A fitted model's guesses for possibly hypothetical materials:

an ML model of a dielectric-dependent hybrid with spin–orbit coupling gives the BiLu0.25Al0.75O3/KSb0.25Ta0.75O3 heterojunction, coherently strained to (001)-oriented SrTiO3 (remark: this method failed a lab check) a conduction band discontinuity ΔE_c (positive if higher in KTa0.75Sb0.25O3) of 0.34 eV.